Estimated by a model fitted to DFT

ML-estimated r2SCAN+rVV10 gives orthorhombic AuSn4(010) grown on chalcopyrite-type CuPN2(101) (remark: this method failed a lab check: work of separation) a W_sep of 1.8 J m-2.
ML-estimated r2SCAN+rVV10 predicts that B2 TbMg(110) grown on orthorhombic cobalt digermanide (110) has a W_sep of 2.9 J m-2.
ML-estimated r2SCAN+rVV10 predicts that P63/mmc Ta4AlC3(0001) on Pm-3m ZrRh3(100) has a W_sep of 5.9 J m-2.
ML-estimated r2SCAN+rVV10 predicts that hexagonal AuSn(0001) grown on tetragonal tungsten trioxide (001) (remark: this method failed a lab check: work of separation) has a W_sep of 0.6 J m-2.
ML-estimated r2SCAN+rVV10 predicts that tetragonal HfSiS(001) grown on L12 NbRh3(100) has a W_sep of 2.2 J m-2.
ML-estimated r2SCAN+rVV10 predicts that hexagonal hafnium(0001) grown on tetragonal tungsten disilicide (101) has a W_sep of 4.4 J m-2.
ML-estimated r2SCAN+rVV10 gives hexagonal tantalum diboride (10-11) grown on rhombohedral Bi2Te2Se(0001) (remark: this method failed a lab check: work of separation) a W_sep of 0.6 J m-2.
ML-estimated r2SCAN+rVV10 predicts that rhombohedral LiPb(01-12) grown on half-Heusler TaRuSb(110) (remark: this method failed a lab check: work of separation) has a W_sep of 1.8 J m-2.